Surrogate-model predictions for real and hypothetical materials

compound  symmetry  case  functional  result
CdHfSnS4  Imma  at 300 K  ML-r2SCAN  frequency ω at which the normalized cumulative κ_L reaches 90% 101 cm-1
CoPtTe4  C2/m  -  ML-r2SCAN+rVV10  reflectivity (633 nm) 56.0 %